ZrIr₇ (Fm3̄m); ML-r2SCAN; volume per atom: 14.8 Å^3/atom
Sr₈Ni₂In (C2/m); ML-r2SCAN; ρ·λ: 41.4 ×10⁻¹⁶ Ω m²
NdAlF6 (Fm-3m); ML-r2SCAN; density: 3.33 g cm⁻³
Na₃Tm₂InSe₆ (C2/m), point defect F_Se, in the growth regime where the defect forms most readily; ML-r2SCAN+rVV10 with HSE06 band edges (remark: further charges may be stable); formation energy at the VBM for charge state -1: 3.59 eV
Ag₃VTe₃S (R3m), temp. 300 K; ML-r2SCAN+rVV10; 100 × κC/(κP + κC): 4.4
KBrO₃ (P2₁/m); ML-r2SCAN; energy separation ΔE to the next valence band: 0.020 eV
Sr₂Ag₂AsSb (P6̄m2); ML-r2SCAN; hole effective mass along the c axis: 0.93 mₑ
ErRhMg (Pnma); ML-r2SCAN; Young's modulus (Y): 87 GPa